Estimated by a model fitted to DFT

compound & functional & remark & interface separation energy [J m-2] \\
\hline
Fm3̄m hafnium nitride (100)/P4̄m2 InGaSb₂(001) [zincblende (100)] & ML-r2SCAN+rVV10 & this method failed a lab check: work of separation & 1.5 \\
Pm3̄m Na₃OCl(110)/P4̄m2 CdZnTe₂(100) [zincblende (110)] & ML-r2SCAN+rVV10 & - & 0.8 \\